These calculated values have been blurred a little, so none is exact.

The (-/2-) charge transition level below the CBM for a vacancy of Si next to interstitial O in beta-Si3N4 (P63/m) (remark: v_Si–O_i(-1) can rearrange into a lower defect; v_Si–O_i(-2) can rearrange into a lower defect; v_Si–O_i can rearrange into a lower defect), according to approximate DFT-HSE06, is 2.9 eV.
If approximate DFT-HSE06 is used for Al substituting for Si at the interface between GaP and the Si(001) substrate (incorporated dose: 1.69x10^14 at/cm2), the resulting segregation energy relative to bulk silicon is -1.06 eV.
Approximate LDA (VASP, on a learned potential's structure, mesh ang: 32) puts the segregation energy per defect for Mo Σ13(510) GB + S_Mo (open site) at about -0.49 eV.
Here the interfacial cleavage energy for Ag(001) on WSi-ended W5Si3(110) (W5Si3 structure) is given by approximate r²SCAN+rVV10 as about 2.65 J m-2.
Within approximate DFT-HSE06, the Eb (neutral defects, energy released on pairing) for Au on Si's site next to B on Si's site in diamond cubic Si (Fd-3m) comes to 0.29 eV.
The metastable (-/2-) charge transition level below the CBM that approximate DFT-HSE06 assigns to the (Cd_In + V_In) complex in InP (remark: Cd_In–v_In can rearrange into a lower defect) is 0.54 eV.
